Machine-learning estimates, not calculations

Q: What does surrogate HSE06 give for a S–Fe defect pair (S<sub>O</sub>–Fe<sub>i</sub>) in baddeleyite-type HfO<sub>2</sub>?
A: The E<sub>bind</sub> for neutral pair from neutral constituents (positive means attraction) is 0.46 eV.

Task: estimate the ML-estimated HSE06 result for Si on La's site next to Ta on La's site in hexagonal La2O3 [P-3m1] (remark: shallow levels aren't counted).
Answer: (+/-) defect level above the top of the valence band 4.64 eV

Task: estimate the surrogate HSE06 result for an As–B defect pair (As<sub>O</sub>–B<sub>Si</sub>) in alpha-quartz SiO<sub>2</sub> [P3<sub>2</sub>21] (remark: shallow levels aren't counted).
Answer: (+/0) defect level below the bottom of the conduction band 4.96 eV

Task: estimate the ML-predicted HSE06 result for Mo migration by the vacancy mechanism in CaF2 [Fm-3m] (fluorite-type, on Ca's site, paired with a vacancy of Ca, charge 0).
Answer: migration barrier 2.77 eV

Task: estimate the ML-estimated HSE06 result for an Ag–Y defect pair (Ag<sub>Hf</sub>–Y<sub>Hf</sub>) in zircon-type HfSiO<sub>4</sub> (remark: shallow levels aren't counted).
Answer: (3-/4-) defect level above the top of the valence band 2.58 eV

Task: estimate the estimated HSE06 result for an Al–Pd defect pair (Al<sub>Si</sub>–Pd<sub>Si</sub>) in diamond cubic Si [Fd-3m].
Answer: E<sub>bind</sub> for Al<sub>Si</sub>[-] + Pd<sub>Si</sub>[0] → (Al<sub>Si</sub>-Pd<sub>Si</sub>)[-] (positive means attraction) 0.58 eV

Task: estimate the ML-estimated HSE06 result for a Ga–Y defect pair (Ga<sub>As</sub>–Y<sub>Ga</sub>) in zinc-blende GaAs (remark: shallow levels aren't counted).
Answer: (-/2-) defect level above the top of the valence band 0.9 eV

Task: estimate the surrogate HSE06 result for a Ba–P defect pair (Ba<sub>Zr</sub>–P<sub>Zr</sub>) in m-ZrO<sub>2</sub>.
Answer: E<sub>bind</sub> for Ba<sub>Zr</sub>[2-] + P<sub>Zr</sub>[-] → (Ba<sub>Zr</sub>-P<sub>Zr</sub>)[3-] (positive means attraction) 0.45 eV